# ML estimates for known or invented materials

ML-r2SCAN meta-GGA gives amorphous Y88P12 (remark: a learned potential made the glass) a material density of 4.56 g/cm3.
ML-r2SCAN meta-GGA predicts that MnZnCuRh (Fm-3m) has a bulk modulus of 159 GPa.